To the reader: each result here is what a machine-learned model estimates the named functional would give, not a calculation or measurement. Some random noise has been added.

For Au(001)/NiSi(011) (MnP structure) with Cl at a coverage of 0.67 ML between film and substrate (remark: this method has passed no lab check, and failed one on pairs that react), the relaxed separation work at the ML-estimated r2SCAN+rVV10 level of theory is 0.4 J/m2.
If you need the neutral binding energy (referenced to the two isolated neutral defects, positive if pairing is favoured) for Cl occupying one O site paired with Ta on the Ti sublattice at nearest-neighbour distance in anatase TiO2, ML-estimated HSE06 gives 0.4 eV.
ML-estimated HSE06 association energy (energy released on pairing, with all species neutral) for one Li atom in place of a host Ga atom and P occupying one Ga site on neighbouring sites in GaN (P63mc): 4.0 eV.
The segregation energy per dopant atom obtained with ML-estimated r2SCAN for B on a host lattice site at the plane of contact between amorphous Al0.6Hf0.4O1.7 and SiGe(001) (remark: an idealized interface; a learned potential made the glass) is -0.1 eV.
The ML-estimated r2SCAN result for the segregation energy (dopant energy at the best interface site minus that inside the semiconductor) of a single Ag interstitial at the Si(110) face beneath a layer of Ru (hcp) (remark: an idealized interface) is about -1.9 eV.
Estimated defect-defect binding energy for Zn at an interstitial site immediately neighbouring the Se_O substitutional defect in Hf0.5Zr0.5O2 in hafnia's polar orthorhombic form, with Hf and Zr in alternate (001) planes (remark: all defects neutral) (ML-estimated HSE06): 0.3 eV.
With ML-estimated r2SCAN, the interfacial dopant segregation energy for the Bi-on-Si substitution at the buried interface of amorphous ScTaO4-covered SiGe(001) (remark: an idealized interface; a learned potential made the glass) is about -1.5 eV.
The ML-estimated HSE06 number for the pair stabilization energy (energy saved by combining two neutral defects into a neutral complex) of hafnon, HfSiO4 with C at a site normally held by Si sitting right next to N substituting for O is 1.05 eV.
The table lists the ML-estimated r2SCAN best-site segregation energy for Co at an interstitial site placed at the TaCr2 (relaxed from COD 1527318)-on-Si(111) interface (remark: an idealized interface) as -2.23 eV.
